Machine-learning estimates, not calculations

polar orthorhombic HfO2, I interstitial [-1] by surrogate r2SCAN → kinetic barrier to long-range diffusion 1.2 eV
SiGe, ordered as zinc blende (the real alloy is random), single S atom replacing Ge in the first coordination shell of one As atom in place of a host Si atom by ML-predicted HSE06 → binding energy associated with As_Si(+1) + S_Ge(0) → As_Si–S_Ge(+1) 1.09 eV
diamond-cubic Ge, complex of the In-on-Ge substitution and a single Co interstitial at nearest-neighbour separation by surrogate HSE06 → energy released by the reaction In_Ge(-1) + Co_i(+1) → In_Ge–Co_i(0) 0.38 eV
monoclinic ZrO2, first-neighbour pair formed by the Cu interstitial and the Hf_Zr substitutional defect by ML-HSE06 → neutral-state association energy 0.05 eV
4H-SiC, Pd-on-C substitution and F on the C sublattice side by side by estimated HSE06 → energy gain upon F_C(+1) + Pd_C(0) → F_C–Pd_C(+1) 1.66 eV
litharge-type SnO, B at a site normally held by Sn adjacent to a single O vacancy by surrogate HSE06 → neutral binding energy 0.54 eV
silicon, nearest-neighbor pair of interstitial chlorine and zinc in place of one silicon atom by surrogate HSE06 (remark: shallow levels aren't counted) → ε(0/-1) above the valence band maximum 0.48 eV
B4 ZnO, nearest-neighbor pair of Zn in place of one O atom and Te at an O site by ML-estimated HSE06 → complex binding energy for total charge +1 0.76 eV
α-Al2O3 in R-3c, As_O-P_O pair by ML-HSE06 → energy gain upon As_O(-1) + P_O(-1) → As_O–P_O(-2) 0.21 eV
BN, Pt atom at an interstitial site, q = +1, zinc-blende by ML-predicted r2SCAN → migration barrier 1.46 eV
orthorhombic NiSi, Li_Ni-V_Ni pair by ML-predicted r2SCAN → long-range migration barrier 2.35 eV
zinc-blende GaAs, Y in place of one Ga atom next to a H atom at an interstitial site by ML-estimated HSE06 → binding energy when E_F lies at mid-gap 0.3 eV
wurtzite GaN in P63mc, vacancy of Ga next to a vacancy of Ga by estimated HSE06 (remark: shallow levels aren't counted) → thermodynamic -2/-3 level above the valence band 2.5 eV
β-Ga2O3, first-neighbour pair formed by F at a site normally held by O and a single Te atom replacing O by ML-predicted HSE06 (remark: shallow levels aren't counted) → transition level above valence band (+5/+3) 0.6 eV
Si2N2O in Cmc21, +2 state of vacancy-mediated Te_N (V_N partner), orthorhombic by ML-predicted r2SCAN → migration barrier 4.36 eV
bulk 2H-WSe2, Si at a W site paired with a F_i interstitial by ML-estimated HSE06 → binding energy for all-neutral constituents 0.34 eV